Zr5Si3/O-terminated diamond(110) metal-semiconductor junction | ML-r²SCAN | interface energy: -3.30 J/m²
RbBS3 [P21/c, monoclinic], F atom occupying a S lattice site | ML-HSE (remark: further charges may be stable) | transition level above valence band (+1/0): 1.29 eV
orthorhombic NiSi(011) on top of tetragonal CuAlS2(101) | ML-r2SCAN+rVV10 with HSE06 band edges (remark: this method failed a lab check) | electron barrier: 1.71 eV
orthorhombic P(010) grown on rhombohedral Bi(0001), lattice match 2 | ML-r2SCAN+rVV10 (remark: this method failed a lab check) | work of separation: 0.39 J/m²
Hf3Ir2Ga3 [P-1, triclinic] | ML-r²SCAN | formation energy: -0.78 eV per atom
β-Al0.75In0.5Ga0.75O3/β-Al1.25In0.5Ga0.25O3 heterojunction on a (001) β-Ga2O3 substrate | an ML model of a dielectric-dependent hybrid + spin-orbit coupling (remark: this method failed a lab check) | electron barrier from the first layer into the second: 0.40 eV
KBiSe2 [P63/mmc], (10-12) surface | ML-r2SCAN+rVV10 | ionization energy: 4.74 eV
Tm3Tl4AgTe8 [P21], Tm and Te on each other's sites, charge: 0 | ML-r²SCAN | energy to exchange two nearby atoms: 3.90 eV
amorphous Ba0.44Al0.39Si0.17O1.06N0.2 | ML-r²SCAN (remark: a learned potential made the glass) | static dielectric constant: 12.1
monolayer h-BN on Cd(0001) | ML-r2SCAN+rVV10 | unrelaxed work of separation: 0.32 J/m²
NiCo2 [Pnma, orthorhombic] | ML-r²SCAN | plasma frequency: 6.25 eV
amorphous K2O-Ta2O5 (46 mol% Ta2O5, balance K2O) | ML-r2SCAN+rVV10 (remark: a learned potential made the glass) | formation energy: -2.73 eV/atom
ordered Mg0.125Zn0.875S [F-43m, cubic], Al atom occupying a Mg lattice site | ML-HSE (remark: further charges may be stable) | transition level above valence band (+1/0): 3.43 eV
CoTl2F4 (001) surface [I4/mmm, tetragonal] | ML-r²SCAN | ionization energy: 4.12 eV
HfSrSiO5 [C2/c, monoclinic], O vacancy defect | ML-DD-RSH-CAM (remark: further charges may be stable) | transition level above valence band (0/-1): 7.35 eV
amorphous Co72B10Hf18 | ML-r²SCAN (remark: a learned potential made the glass) | density: 10.44 g/cm³